ML-PBEsol with spin–orbit coupling predicts that Ta5S2 in I4/mmm has an electron-phonon resistivity at 300 K of 44.6 μΩ·cm. an ML model of the study of adsorption in HSE06+D4 (starting from r2SCAN's structures) gives the (20-1) surface of Pt2Ni15Cu4 in Cm an energy of adsorption of hydrogen from D4-corrected HSE06 of -0.77 eV. ML-r2SCAN meta-GGA gives In3SiS2 in Immm a shear modulus of elasticity of 30.0 GPa. ML-r2SCAN meta-GGA gives the neutral Sc vacancy (V_Sc) in Sc2BeS4 in Fd-3m (Sc-rich chemical potentials) a formation enthalpy of 8.65 eV. ML-r2SCAN with HSE06 band edges gives P incorporated on the C sublattice (P_C) in Al3ScC3 in P6_3/mmc (remark: further charges may be stable) a transition level ε(+1/0) measured from the VBM of 0.71 eV. an ML model of the study of adsorption in HSE06 (starting from r2SCAN's structures) predicts that the (011) surface of Cr3SiTe3 in Cm has an OH adsorption energy (HSE06) of -0.34 eV. ML-r2SCAN meta-GGA predicts that Ca2Si9S20 in P-42m (temperature: 300) has a κ_L (avg., isotopically pure, 300 K, r2SCAN-BTE) of 0.81 W/m-K. ML-r2SCAN meta-GGA predicts that Ru4GaBaSi4 in P4/nmm has a shear modulus of elasticity of 59 GPa. ML-r2SCAN+rVV10 predicts that Pnma SrGd2O4(001) on P63/mmc WS2(0001) (remark: this method failed a lab check) has an ideal work of separation of 0.41 J/m². ML-r2SCAN+rVV10 with HSE06 band edges gives tetragonal AcOCl (001) contacted by tetragonal CuAu (101) (remark: this method failed a lab check) a φ_Bn of 2.36 eV. ML-r2SCAN+rVV10 predicts that the (11-2) surface of InLaAsSb in P2_1/m has a work function φ of 3.88 eV. ML-r2SCAN meta-GGA gives a single Ag ↔ Ba site swap in AuAg2Ba4 in C2/m (charge: 0) a close anti-site pair energy of 2.01 eV. ML-r2SCAN meta-GGA predicts that the (10-11) surface of HgSbTe3 in R3m has a surface energy γ of 0.19 J/m². ML-r2SCAN meta-GGA gives the crystalline TiN–a-HfO2 interface (remark: a learned potential made the glass; this method failed a lab check) an effective workfunction Φ_eff of 3.67 eV. ML-HSE06 with spin–orbit coupling predicts that the Al0.25Ga0.75As0.5P0.5–Al0.625Ga0.375As heterointerface (substrate: In0.75Al0.25As(001)) (remark: this method failed a lab check) has a VBM of Al0.25Ga0.75As0.5P0.5 relative to Al0.625Ga0.375As of 0.13 eV. ML-r2SCAN meta-GGA predicts that the (100) surface of NbGa4O4 in I4/m has a surface energy γ of 0.47 J/m². ML-r2SCAN meta-GGA gives Au5AgCa4 in P4/mmm a ΔH_f of -0.70 eV/atom. ML-r2SCAN meta-GGA gives the (130) surface of AlMgH5 in C222_1 an ionisation energy of 6.13 eV. ML-r2SCAN+rVV10 gives Sb2Te2S in R3m (remark: without LO-TO splitting) a highest phonon wavenumber at q = 0 (without LO–TO splitting) of 230 cm-1. ML-r2SCAN+rVV10 with HSE06 band edges predicts that β-YSF (0001) covered by cubic AlAs (111)B has a VBM of AlAs relative to YSF of 1.81 eV. ML-HSE06 hybrid DFT predicts that Pu2Tl3KSe6 in C2/m has a predicted bandgap of 0.71 eV. ML-r2SCAN meta-GGA gives the (110) surface of YMnSbO in P42 a surface energy γ of 0.86 J/m². ML-RPBE gives the (10-10) surface of CoNi3Se6 in P321 an E_ads of OH (RPBE) of 0.84 eV. ML-HSE06 hybrid DFT gives Zn7Pb8SbO16 in C2/m a predicted bandgap of 0.08 eV.